Approximate values: calculated results with some random noise added.

In approximate HSE06 hybrid DFT, the binding energy (positive if they attract) (between neutral defects) associated with a H interstitial paired with a H interstitial in zinc-blende GaSb is 2.25 eV.
The approximate HSE06 hybrid DFT prediction for the binding energy (positive if they attract) (between neutral defects) of a missing O atom paired with a Ga substitutional on Hf in ordered Hf₀.₅Zr₀.₅O₂ (Pc, atomically ordered alloy) is 4.05 eV.
The binding energy (positive if they attract) (between neutral defects) that approximate HSE06 hybrid DFT assigns to Al on Si's site next to Si on N's site in beta-Si3N4 (P63/m) is 2.67 eV.
As for an O interstitial paired with a P substitutional on Si in β-Si₃N₄ (P6₃/m), the binding energy (positive if they attract) (between neutral defects) with approximate HSE06 hybrid DFT comes out at 3.60 eV.
When a F substitutional on O paired with a F substitutional on O in rock-salt MgO is treated with approximate HSE06 hybrid DFT, the binding energy (positive if they attract) (between neutral defects) is about 0.5 eV.
The approximate HSE06 hybrid DFT prediction for the binding energy (positive if they attract) (between neutral defects) of a F substitutional on C paired with antisite C on the Si sublattice in 4H-SiC is about 2.14 eV.
Here the binding energy (positive if they attract) (between neutral defects) for a Re substitutional on W paired with a C substitutional on S in 2H-WS₂ (P6₃/mmc) (remark: the donor level of Re_W is probably too deep) is given by approximate HSE06 hybrid DFT as about 1.03 eV.
With approximate HSE06 hybrid DFT, the binding energy (positive if they attract) (between neutral defects) for an O interstitial paired with a Sn substitutional on Ge in zinc-blende Si₀.₅Ge₀.₅ (F4̄3m, atomically ordered alloy) (remark: Sn_Ge–O_i(0) can rearrange into a lower defect; Sn_Ge(0) can rearrange into a lower defect) is about -0.5 eV.
For reference, the approximate HSE06 hybrid DFT binding energy (positive if they attract) (between neutral defects) for Sn on Si's site next to interstitial O in alpha-quartz SiO2 (P3221) is -0.1 eV.
With the approximate HSE06 hybrid DFT functional, the binding energy (positive if they attract) (between neutral defects) for a H interstitial paired with a H interstitial in zinc-blende ZnSe (F4̄3m) works out to 3.78 eV.
Here the binding energy (positive if they attract) (between neutral defects) for a Sc substitutional on Zr paired with a Ge substitutional on Zr in monoclinic ZrO₂ (P2₁/c) is given by approximate HSE06 hybrid DFT as about 0.69 eV.
The value we adopt for the approximate HSE06 hybrid DFT binding energy (positive if they attract) (between neutral defects) of a Cr interstitial paired with a substitutional Zn atom in diamond cubic Si (Fd3̄m) is 2.5 eV.
The short answer is that the approximate HSE06 hybrid DFT binding energy (positive if they attract) (between neutral defects) for a Ti substitutional on Hf paired with a Sn substitutional on Hf in monoclinic HfO₂ is about 0.05 eV.
Using approximate HSE06 hybrid DFT, we find that the binding energy (positive if they attract) (between neutral defects) for a Mg substitutional on Ga paired with an As substitutional on N in hexagonal GaN (remark: As_N–Mg_Ga can rearrange into a lower defect) is about 0.75 eV.
For Ga on Si's site next to interstitial Li in diamond cubic Si (Fd-3m), the binding energy (positive if they attract) (between neutral defects) expected from approximate HSE06 hybrid DFT is 1.5 eV.
